Output of a DFT surrogate for known or invented materials.

When ThNa2Te3 (space group #12) is calculated with ML-DFT (r2SCAN), the vibrational free energy (600 K) is -235 meV/atom.